Approximate values from a learned model for real and hypothetical materials (not first-principles results).

ML-r2SCAN+U predicts that Ni2MnSnO6 [R3] has a ZPE of 70.6 meV/atom.